Predictions of a model fitted to DFT (not calculations):

compound; symmetry; system; functional; remark; result
melt-quenched amorphous Si30.5Sc3.4O66.1; -; -; an ML model of a learned potential; -; mass density ρ_m 2.27 g cm⁻³
junction between BaTiO3 and LaxBi1−xInO3 (x = 0.5) on SrTiO3(001); -; -; an ML model of a dielectric-dependent hybrid + SOC; this method failed a lab check; valence band offset E_v(first layer) − E_v(second layer) -0.59 eV
Al2SiO5(101) covered by CuAu(101); -; -; ML-r2SCAN+rVV10; this method failed a lab check; interfacial work of separation 0.66 J/m^2
Nd2Si2O7; P41212; (100) surface; ML-r2SCAN; 4f levels left out; ionisation energy 6.41 eV
YIr2 in contact with InP(100); -; -; ML-r2SCAN with HSE06 band edges; this method failed a lab check; electron barrier height 0.14 eV
bilayer PaTe3; -; -; ML-r2SCAN+rVV10; this method failed a lab check; work of adhesion 0.358 J/m^2
melt-quenched amorphous Al18.7Y10.7Ge8.8O61.8; -; -; ML-r2SCAN; a learned potential made the glass; formation energy -3.06 eV/atom
Rh(001) on ZrO2(001) (baddeleyite structure); -; -; ML-r2SCAN+rVV10 with HSE06 band edges; -; electron barrier height 1.76 eV